Estimates from a network trained on simulations for possibly hypothetical materials:

ML-r²SCAN run on ScSbZn4 (Fm-3m) finished: plasma frequency = 4.5 eV
ML-r2SCAN, from the Fermi surface run on Ir₂NiPdZr₈ (#124) finished: average Drude plasma frequency = 2.6 eV